Machine-learning estimates for materials that may not exist.

SbB2O4F (P3_2) by ML-DFT (r2SCAN) => ε(0) 13
Fe(110) on top of CaZrO3(001) (orthorhombic perovskite structure) by ML-r2SCAN+rVV10 with HSE06 band edges => n-type Schottky barrier 1.4 eV